Predictions of a model fitted to DFT for materials that may not exist (not simulated directly)

| Compound | Space group | Theory | Clamped-ion dielectric permittivity ε(∞) |
|---|---|---|---|
| Zn3InAlTe6 | R3 | ML-HSE06 | 7.54 |